A fitted model's guesses for known or invented materials (not first-principles results):

According to ML-r2SCAN+rVV10, C4H8F2O6Pb2Se2 in No. 15 has a hole mass of 3.04 m₀. At the ML-r2SCAN+rVV10 level, the cubic GaN(110)/KDyS2(10-14) interface (remark: this method failed a lab check) shows a W_sep of 0.99 J/m².